Source of all values: a machine-learned model estimating the named method's output, not calculations or measurements. Some random noise has been added.

Estimated r2SCAN predicts the energy of segregation (dopant at the optimal interface site minus dopant in the semiconductor) for the Mg-on-Si substitution where Er₃Si₅ (AlB2 type with ordered vacancies) meets Si(110) (remark: an idealized interface) to be about -2.89 eV.
The estimated r2SCAN prediction for the segregation energy (final minus initial energy as the dopant leaves the semiconductor interior for the best interface site) of one vanadium atom in an interstitial position sitting between the HfIr₃ (relaxed from COD 1522740) film and the Si(001) surface (remark: an idealized interface) is -2.4 eV.
The estimated r2SCAN segregation energy (negative when the best interface site is more stable than a site inside the semiconductor) for a single S interstitial at the YPb₂/SiGe(110) interface (remark: an idealized interface) is about -3.6 eV.
For reference, the estimated r2SCAN work of separation (relaxed separated slabs minus the joined interface, per unit area, with the impurity on its preferred side) for CrB-type VB(111) coated with Au(001), with 3.8e14 Si atoms per square centimetre at the boundary (remark: not checked against measurements) is 2.0 J m⁻².
What does estimated HSE06 give for the pairing energy (positive = bound) for neutral pair from neutral constituents of the Mn<sub>i</sub>-Cu<sub>Al</sub> complex in rhombohedral LaAlO<sub>3</sub> (R-3c, no. 167)? 5.8 eV.
For the nearest-neighbour configuration of an extra Na atom on the monolayer and Ti substituting for Mo in 1L-MoS₂, estimated HSE06 gives the pair binding strength (energy by which the neutral pair lies below its separate neutral constituents) as 2.3 eV.
The estimated HSE06 number for the binding energy (positive if they attract) (between neutral defects) of the N_O-P_Zn complex in zinc oxide is 3.67 eV.
If estimated r2SCAN is used for one Ti atom in an interstitial position at the buried interface of Ru-covered Ge(110) (remark: an idealized interface), the resulting interface segregation energy is -3.5 eV.
If you need the segregation energy for the vanadium interstitial at the interface of HfNi₂Si₂ on Si(001) (remark: an idealized interface), estimated r2SCAN gives -1.56 eV.
Based on estimated r2SCAN, the dopant segregation energy (positive if the dopant prefers the semiconductor interior to every interface site) for an interface between Pt₃In (relaxed from COD 9009698) and Si(110) containing a single Ge atom replacing Si (remark: an idealized interface) is estimated at -0.1 eV.
The estimated HSE06 total association energy (energy released when the vacancy and all dopants come together, all species neutral) for the vacancy-centred Zn3AsV cluster in Ge is 4.2 eV.
Density functional theory with estimated HSE06 puts the binding energy (positive if they attract) (between neutral defects) for a defect pair of an interstitial zinc atom and a tantalum-for-silicon substitution in zinc-blende Si0.5Ge0.5 (long-range-ordered alloy) at 2.9 eV.
